Approximate values from a learned model:

With ML-r2SCAN+U, we obtain for NiO6SbSc2 (space group No. 162) a shear elastic modulus of 65 GPa. Calculations on As29In24La6 (space group No. 164) with ML-r²SCAN yield a shear elastic modulus of 27.4 GPa. With ML-r²SCAN, we obtain for Nd2CuSbSe5 (space group Pnma) a shear elastic modulus of 28.6 GPa. Calculations on Fe2La4O24Sr9 (space group No. 8) with ML-r2SCAN+U yield a shear elastic modulus of 41.0 GPa. With ML-r2SCAN+U, we obtain for Ni6O8Pt (space group No. 225) a shear elastic modulus of 88 GPa. Calculations on O10P4 (space group No. 146) with ML-r²SCAN yield a shear elastic modulus of 33.2 GPa. With ML-r2SCAN+rVV10, we obtain for As2SbTeY4 (space group No. 10) a shear elastic modulus of 49 GPa. With ML-r²SCAN, we obtain for Sb5Sc6Se (space group No. 12) a shear elastic modulus of 45.0 GPa. With ML-r2SCAN+rVV10, we obtain for Al2CdSe4 (space group No. 121) a shear elastic modulus of 21.4 GPa. Calculations on IrZn (space group No. 123) with ML-r2SCAN+rVV10 yield a shear elastic modulus of 102 GPa. With ML-r²SCAN, we obtain for Sc4W3Zn (space group No. 44) a shear elastic modulus of 52 GPa. With ML-r²SCAN, we obtain for InO4V2 (space group No. 20) a shear elastic modulus of 69 GPa. With ML-r²SCAN, we obtain for Pd7Al13 (space group Pm) a shear elastic modulus of 61 GPa. With ML-r2SCAN+rVV10, we obtain for AgBiSe3Sr (space group No. 11) a shear elastic modulus of 21.7 GPa. Calculations on Mg3Mn2S7Sr3V (space group No. 2) with ML-r²SCAN yield a shear elastic modulus of 34.4 GPa. With ML-LDA, we obtain for AuPd2V (space group No. 139) a shear elastic modulus of 80 GPa. Calculations on CeO24Pd2Th7W2 (space group No. 15) with ML-r2SCAN+U yield a shear elastic modulus of 72 GPa. Calculations on HfZr2C3 (space group P-3m1) with ML-r²SCAN yield a shear elastic modulus of 180 GPa. Calculations on Ir2P10Pt3 (space group No. 160) with ML-r²SCAN yield a shear elastic modulus of 124 GPa. Calculations on AlSc2Sr2 (space group No. 15) with ML-r²SCAN yield a shear elastic modulus of 18.4 GPa. With ML-r²SCAN, we obtain for Ga5NiRh6 (space group No. 71) a shear elastic modulus of 89 GPa. With ML-r2SCAN+U+rVV10, we obtain for O10Re2Sc3 (space group No. 2) a shear elastic modulus of 88 GPa. Calculations on half-Heusler HfPtSn with ML-r²SCAN yield a shear elastic modulus of 74 GPa. With ML-r²SCAN, we obtain for HgLa2RuSc2Sr2 (space group No. 115) a shear elastic modulus of 17.2 GPa. Calculations on C4HoPbZr5 (space group No. 166) with ML-r²SCAN yield a shear elastic modulus of 98 GPa. Calculations on S5V2Zr (space group No. 2) with ML-r²SCAN yield a shear elastic modulus of 41.0 GPa. Calculations on AuBa2CuN (space group No. 123) with ML-r2SCAN+rVV10 yield a shear elastic modulus of 26.4 GPa. With ML-r²SCAN, we obtain for CuGa2Hf2 (space group No. 12) a shear elastic modulus of 77 GPa. With ML-r²SCAN, we obtain for HfLaN3V (space group No. 11) a shear elastic modulus of 116 GPa. With ML-r2SCAN+U, we obtain for Bi2NiZrO6 (space group P21/c) a shear elastic modulus of 66 GPa. Calculations on Bi2O6ScY (space group No. 5) with ML-r2SCAN+rVV10 yield a shear elastic modulus of 35.8 GPa. Calculations on BiKMo2O8 (space group No. 129) with ML-r²SCAN yield a shear elastic modulus of 24.9 GPa.